Surrogate-model predictions

ML-predicted HSE06 run on hexagonal La2O3 (P-3m1), Be on La's site next to Sr on La's site finished: E_B (neutral) = 0.99 eV
ML-HSE06 run on ZnTe (F-43m), Co at an interstitial site immediately neighbouring interstitial O finished: neutral binding energy = 0.28 eV
ML-HSE06 run on wurtzite GaN, N vacancy beside In in place of one Ga atom finished: association energy for In_Ga(0) + v_N(0) → In_Ga–v_N(0) = 0.75 eV
surrogate HSE06 run on bixbyite Sc2O3, complex of substitutional Ga on the O sublattice and a F interstitial finished: energy released by the reaction Ga_O(+1) + F_i(-1) → Ga_O–F_i(0) = 1.64 eV
surrogate HSE06 run on wurtzite ZnO, F on O's site next to Sr on Zn's site finished: binding energy when E_F lies at the conduction band's bottom = 0.28 eV
ML-estimated HSE06 run on tetragonal SrTiO3, single Te atom replacing O and interstitial N on neighbouring sites finished: binding energy in the neutral charge state = 0.03 eV
estimated HSE06 run on α-quartz GeO2 (P3121), Sc on the Ge sublattice and a single Ge vacancy side by side finished: binding energy for E_F pinned at mid-gap = 1.62 eV
ML-HSE06 run on cubic BAs (F-43m), Mg on B's site next to interstitial As finished: reaction energy gain for Mg_B(-1) + As_i(0) → Mg_B–As_i(-1) = 0.38 eV
ML-estimated HSE06 run on rock-salt MgO, Cd replacing a Mg atom beside a C_O substitution finished: pair binding energy at total charge +4 = 0.69 eV
ML-predicted HSE06 run on bulk 2H-WSe2, nearest-neighbour configuration of one Ca atom in place of a host W atom and one Be atom in place of a host W atom finished: binding energy (positive if they attract) (Fermi level at mid-gap) = 0.98 eV
estimated HSE06 run on wurtzite AlN, nearest-neighbor pair of a Na_i interstitial and an I_N substitution finished: complex binding energy, I_N(+2) + Na_i(+1) → I_N–Na_i(+3) = -0.82 eV
ML-estimated HSE06 run on zinc-blende ZnS, nearest-neighbour pair of a vacancy left by a missing S atom and substitutional Mg on the Zn site finished: binding energy (positive if they attract) (Mg_Zn(0) + v_S(0) → Mg_Zn–v_S(0)) = 0.3 eV
ML-estimated HSE06 run on 4H-SiC, one Cl atom in place of a host Si atom immediately neighbouring an empty Si lattice site finished: binding energy (positive if they attract) (Cl_Si(0) + v_Si(-2) → Cl_Si–v_Si(-2)) = 2.48 eV
ML-predicted HSE06 run on zinc-blende InP (F-43m), complex of As substituting for In and a Hf_In substitution finished: binding energy associated with As_In(+1) + Hf_In(+1) → As_In–Hf_In(+2) = -0.18 eV
ML-HSE06 run on bulk 2H-WS2, F_S substitutional defect paired with a single Sb atom replacing W at nearest-neighbour distance finished: binding energy (positive if they attract) (F_S(+1) + Sb_W(-1) → F_S–Sb_W(0)) = 1 eV
surrogate HSE06 run on rhombohedral LaAlO3, N occupying one O site with Ta occupying one Al site as its nearest neighbour finished: binding energy of the complex formed via N_O(-1) + Ta_Al(+1) → N_O–Ta_Al(0) = 0.55 eV
ML-HSE06 run on germanium, complex of substitutional arsenic on the germanium sublattice and a copper atom at an interstitial site finished: binding energy (positive if they attract) (As_Ge(+1) + Cu_i(+1) → As_Ge–Cu_i(+2)) = -0.3 eV
surrogate HSE06 run on fluorite CaF2, Si_Ca-K_i pair finished: energy released by the reaction Si_Ca(0) + K_i(+1) → Si_Ca–K_i(+1) = 0.63 eV
ML-predicted HSE06 run on θ-Al2O3, single Cd atom replacing Al and one Be atom in an interstitial position side by side finished: binding energy in the neutral charge state = 4.38 eV
ML-estimated HSE06 run on monoclinic HfO2 (P21/c), Ag on Hf's site next to In on Hf's site finished: complex binding energy, Ag_Hf(-2) + In_Hf(-1) → Ag_Hf–In_Hf(-3) = -0.17 eV
ML-estimated HSE06 run on bixbyite In2O3, interstitial Cr immediately neighbouring the Co_i defect finished: energy gain upon Co_i(+1) + Cr_i(0) → Co_i–Cr_i(+1) = 0.43 eV
ML-estimated HSE06 run on h-BN (P63/mmc), Ga on B's site next to Ga on B's site finished: Fermi-level-dependent binding energy at the conduction band's bottom = -0.38 eV
ML-predicted HSE06 run on zinc-blende GaP, Lu substituting for Ga next to a V_P vacancy finished: energy lowering upon pairing, Lu_Ga(0) + v_P(-1) → Lu_Ga–v_P(-1) = 0.87 eV
ML-estimated HSE06 run on zinc-blende ZnSe, Sn on the Zn site beside substitutional Ga on the Zn sublattice finished: binding energy (positive if they attract) (between neutral defects) = 0.24 eV